Predictions of a model fitted to DFT for real and hypothetical materials (not simulated directly):

Bi₅Ru₂O₁₂ [C2/m], V(O)×, oxygen chemical potential at its upper limit; ML-r²SCAN+rVV10; defect formation energy 2.15 eV
Pmc21 AlInN2(010) [wurtzite (10-10)] on C2/c ZnSiO3(100); ML-r²SCAN+rVV10 (remark: this method failed a lab check); ideal work of separation 1.94 J/m²
a-ZrO₂–Al interface, with 2 interfacial O atoms per nm²; ML-r2SCAN (remark: a learned potential made the glass; this method failed a lab check); effective work function (EWF) 3.61 eV
CdPuF₆(111) [Fm3̄m]; an ML model of the study of adsorption in HSE06 (starting from r²SCAN's structures); CO adsorption energy (HSE06) -0.29 eV
a-HfO₂–crystalline Sc₃TiC₄ interface, with 4.5 interfacial O atoms per nm²; ML-r2SCAN (remark: a learned potential made the glass); work of separation W_sep without relaxation 3.93 J/m²
amorphous SiO2/HfO2 with an oxide layer of 75% Sr and 25% Pb; ML-r2SCAN (remark: a learned potential made the glass; this method failed a lab check; the HfO2 is largely crystalline); threshold voltage shift ΔVth -1.155 V
amorphous Al46Ta31La23 oxide; ML-r2SCAN (remark: a learned potential made the glass); DC dielectric constant 15.5
In0.25Ga0.75As0.75Sb0.25/GaSb on GaP0.375Sb0.625(001); ML-HSE06 + spin-orbit coupling (remark: this method failed a lab check); valence-band offset (In₀.₂₅Ga₀.₇₅As₀.₇₅Sb₀.₂₅ minus GaSb) -0.59 eV
a-(Na₂O)₀.₂₇₄(ZrO₂)₀.₅₂₂(SiO₂)₀.₂₀₄; ML-r2SCAN (remark: a learned potential made the glass); DC dielectric constant 12.5
BeO(101̄0) deposited on hexagonal BN(0001); ML-r²SCAN+rVV10 (remark: this method failed a lab check); ideal work of separation 0.36 J/m²
CaLa5S8 [I-4]; ML-r²SCAN+rVV10; bulk elastic modulus 76 GPa
a-HfO₂–MnV interface; ML-r2SCAN (remark: a learned potential made the glass; this method failed a lab check); effective work function (EWF) 3.88 eV
rhombohedral MoS₂(0001)/Na₂Te(110) interface, coincidence cell 3; ML-r²SCAN+rVV10 with HSE06 band edges; valence-band offset (MoS₂ minus Na₂Te) -0.25 eV
Ba₄FeGeO₈ [Cmmm]; ML-r²SCAN+U (remark: without LO-TO splitting); highest Γ-point phonon frequency 629 cm-1
Y₂CoMo₂₁As₈(111̄) [P1]; ML-r²SCAN+rVV10; WF 4.07 eV
PrHg(110) deposited on CdTe(110); ML-r²SCAN+rVV10 (remark: this method failed a lab check); ideal work of separation 1.20 J/m²
CaY₆Si₂S₁₄ [P3], V(S)×, sulfur chemical potential at its upper limit; ML-r²SCAN+rVV10; defect formation energy 3.14 eV
Na₃TaCuAsSe₃S₃ [I4/mmm]; ML-r2SCAN; hole mass 0.79 m_0
bilayer LiInCl4O12; ML-r²SCAN+rVV10 (remark: this method failed a lab check); W_sep 0.316 J/m²
a-Ga₉Ge₁₇S₇₄ (at.%); an ML model of a learned potential; density ρ 2.46 g/cm³
Ba3HfIrPt3 [Pnna], (001) surface; ML-r²SCAN+rVV10; WF 2.17 eV
Hf₃CuO [Cmcm]; ML-r2SCAN; modulus of rigidity 83 GPa
a-(B₂O₃)₀.₅₈(Y₂O₃)₀.₄₂; ML-r²SCAN+rVV10 (remark: a learned potential made the glass); density ρ 3.78 g/cm³
Hf₂Rh₆B [I4̄m2]; ML-r2SCAN; formation energy per atom -0.83 eV/atom
TiCu/6H-SiC(0001) interface; ML-r2SCAN; γ_int 1.07 J/m²
SrAl4Ge2 [Cmmm]; ML-r2SCAN; ωp 5.58 eV
Pt₄Cu₃Ga₂ [C2/m]; ML-r2SCAN; estimated electronic band gap 0.00 eV
TmCoAl₄ [Cmcm]; ML-r2SCAN; ωp 4.34 eV
Li₅AgSb₂ [P4̄m2]; ML-r2SCAN (remark: without LO-TO splitting); highest Γ-point phonon frequency 382 cm-1
CuGeS₃ [P2₁/c]; ML-r2SCAN; optical dielectric constant calculated with r2SCAN 7.21
B-type pentoxide-type Ta₂O₅(111) with a NiAl(110) overlayer; ML-r²SCAN+rVV10 with HSE06 band edges; n-type SBH 0.85 eV
Nb₃Si₂(110) on a ZnGeN₂(120) substrate; ML-r²SCAN+rVV10 with HSE06 band edges (remark: this method failed a lab check); n-type SBH 0.99 eV